{"compound": "Ca3GeO4F2", "space_group": "#62", "system": "300 K", "method": "ML-r²SCAN", "isotopically pure lattice thermal conductivity [W/(m K)]": 2.7}
{"compound": "LaCuW2O8", "space_group": "#2", "system": "300 K", "method": "ML-r²SCAN", "isotopically pure lattice thermal conductivity [W/(m K)]": 1.8}